# Estimates from a network trained on simulations for real and hypothetical materials

Ti₃CuAl₂ in No. 123 was studied in ML-DFT (r2SCAN), where its ωp equals 3.6 eV.
Within ML-DFT (r2SCAN), Ba2Au2GeP in P-6m2 is found to have an ωp of 3.1 eV.
Zr₈Ge₂SbP in No. 1 was studied in ML-DFT (r2SCAN), where its ωp equals 2.1 eV.
Within ML-DFT (r2SCAN), Ba3SrCa3LaCu4 in P4/mmm is found to have an ωp of 2.6 eV.
La2Mg4RuPd in Amm2 was studied in ML-DFT (r2SCAN), where its ωp equals 2.9 eV.
Within ML-DFT (r2SCAN), Mg₃Pd₂In₄ in No. 12 is found to have an ωp of 5.5 eV.
Hf₃Rh₂Pd in No. 123 was studied in ML-DFT (r2SCAN), where its ωp equals 5.5 eV.
Within ML-DFT (r2SCAN), Sr₅Ag₄Al in No. 123 is found to have an ωp of 4.4 eV.
Within ML-DFT (r2SCAN), Ca₂Rh₅Au₁₂ in No. 166 is found to have an ωp of 3.4 eV.
ThPtAl6 in P4/mmm was studied in ML-DFT (r2SCAN), where its ωp equals 3.8 eV.
Mn₅Cr₁₄Si₇ in No. 131 was studied in ML-DFT (r2SCAN), where its ωp equals 2.1 eV.
ZnGa4Sn in P6/mmm was studied in ML-DFT (r2SCAN), where its ωp equals 9.1 eV.
Sr2GePt3In4 in Cmmm was studied in ML-DFT (r2SCAN), where its ωp equals 4.4 eV.
Cr₃MnPd₁₂ in No. 123 was studied in ML-DFT (r2SCAN), where its ωp equals 3.8 eV.
Within ML-DFT (r2SCAN), TlSc4Te7 in P-3m1 is found to have an ωp of 2.0 eV.
Within ML-DFT (r2SCAN), Mn3Ir2Sb3 in Imm2 is found to have an ωp of 2.9 eV.